A fitted model's guesses for known or invented materials (not simulated directly):

When amorphous Ti-doped Al₂O₃ (20 cation % Ti) is calculated with ML-r2SCAN with HSE06's shift (remark: a learned potential made the glass; this method failed a lab check), the estimated E_Tauc is 4.3 eV.